Machine-learning estimates, not calculations

Q: What does ML-HSE06 give for vanadium migration by the interstitial mechanism in CdTe (space group F-43m) (zinc-blende, charge 0)?
A: The migration barrier is 0.81 eV.

Q: What does surrogate HSE06 give for B on Al's site next to Fe on Al's site in wurtzite AlN (space group P63mc)?
A: The binding energy (isolated defects minus complex) for B_Al[0] + Fe_Al[0] → (B_Al-Fe_Al)[0] is 0.15 eV.

Q: What does estimated HSE06 give for the Fe interstitial complexed with a missing O atom in α-Al2O3 (space group R-3c)?
A: The binding energy (isolated defects minus complex) for V_O[0] + Fe_i[+] → (V_O-Fe_i)[+] is 1.6 eV.

Task: estimate the estimated HSE06 result for the Be interstitial complexed with an In substitutional on Hf in o-HfO2 (space group Pca2_1) (remark: shallow levels aren't counted).
Answer: transition level ε(+/-) measured from the VBM 4.56 eV